Surrogate-model predictions

We ran ML-predicted HSE06 on the nearest-neighbour pair of O at an interstitial site and the Ca_Al substitutional defect in α-Al2O3 (remark: shallow levels aren't counted) and found that its transition level below conduction band (+1/0) is 7.2 eV.
When one C atom in place of a host Ga atom next to the Cl interstitial in wurtzite GaN is calculated with ML-estimated HSE06 (remark: shallow levels aren't counted), the energy of the +1/0 transition above the valence band top is 2.18 eV.